Provenance: each value below was estimated by a machine-learned model emulating the named method, and none was calculated or measured. Some random noise has been added.

The ML-predicted r2SCAN work of separation after relaxation for Au(111) deposited over 2.8 fluorine atoms per square nanometre on rock salt-structured NbN(001) (remark: not checked against measurements) is 0.5 J m-2.
The ML-predicted r2SCAN+rVV10 number for the separation energy per unit area (after relaxation, impurity kept on the side that minimizes the energy) of the W(110)/ZrO₂(110) (polar orthorhombic hafnia type) junction incorporating 8.1e14 atoms/cm² of nitrogen (remark: this method failed a lab check: a work of adhesion's change between two substrates) is 1.4 J m-2.
ML-predicted HSE06 puts the defect-pair binding energy (all species neutral, positive for attraction) for a vacancy on the Mo sublattice next to a single nickel atom replacing Te in MoTe₂ monolayer at 2.6 eV.
For the work of separation of the W(110)/TaN(001) (rock salt type) junction incorporating a sheet density of 4.2e14 sulfur atoms per cm² (remark: not checked against measurements), ML-predicted r2SCAN yields about 1.6 J m-2.
For the solute segregation energy (energy with the dopant at its preferred interface site less that with it in the semiconductor) of the Ti₃Ir/Si(110) interface with the Mo_i defect (remark: an idealized interface), ML-predicted r2SCAN yields -2.3 eV.
Entry for a single arsenic atom replacing Ge at an interface site in the ZrRu (relaxed from COD 1539013)/Ge(110) stack (remark: an idealized interface): ML-predicted r2SCAN segregation energy (minimum dopant energy over interface sites minus its energy within the semiconductor) = -1.5 eV.
Turning to one silver atom in an interstitial position added to a cluster of one S substituted next to a vacancy in diamond-cubic germanium (remark: all defects neutral), the ML-predicted HSE06 incremental interstitial binding energy amounts to about 3.4 eV.
In ML-predicted HSE06, the interstitial-to-cluster binding energy associated with an extra molybdenum atom between lattice sites bound to the vacancy-dopant cluster C4V in diamond cubic Si (Fd-3m) (remark: all defects neutral) is about 2.6 eV.
ML-predicted r2SCAN best-site segregation energy (interface minus semiconductor interior) for one beryllium atom in place of a host Si atom at the plane of contact between Ga (α-gallium) and Si(110) (remark: an idealized interface): -0.91 eV.
What does ML-predicted HSE06 give for the binding energy (positive if they attract) (between neutral defects) of the F-Sc pair (F_O–Sc_Ti) in tetragonal O3SrTi (I4/mcm)? about 3.77 eV.
For the gold interstitial trapped by the vacancy-dopant cluster N4V in diamond cubic Si (Fd-3m) (remark: all defects neutral), we find the ML-predicted HSE06 interstitial trapping energy to be about 1.61 eV.
